Within ML-r2SCAN, tetragonal Cu₂Cd₃Ge₂S₈ in P4̄ is found to have an electron band mass of 0.196 m_0.